Estimated by a model fitted to DFT

Compound & Symmetry & Case & Theory & Result \\
\hline
SiC & - & +1 state of mobile interstitial W, 4H & surrogate HSE06 & rate-limiting migration barrier 2.23 eV \\
ZnS & - & Ru interstitial in the 0 charge state, zinc-blende & ML-estimated HSE06 & long-range migration barrier 0.99 eV \\
wurtzite BeO & - & interstitial S atoms [0] & estimated r2SCAN & rate-limiting migration barrier 1.47 eV \\
AlAs & F-43m & -2 state of Nb_Al bound to a nearest-neighbour Al vacancy, zinc-blende & ML-predicted r2SCAN & migration enthalpy 2.06 eV \\
wurtzite ZnO & - & C_i in charge state 0 & ML-predicted HSE06 & activation energy for migration 1.72 eV \\
ZrO2 & - & Ge_int with charge +2, tetragonal & surrogate r2SCAN & migration barrier 1.78 eV \\
CdTe & F-43m & F interstitial [-1], zinc-blende & surrogate r2SCAN & migration enthalpy 0.92 eV \\
In2O3 & Ia-3 & interstitial rhenium diffusion, bixbyite, charge +2 & ML-estimated r2SCAN & migration energy 1.56 eV \\
C & Fd-3m & interstitially diffusing Cr carrying total charge +1, diamond-cubic & estimated r2SCAN & migration enthalpy 2.16 eV \\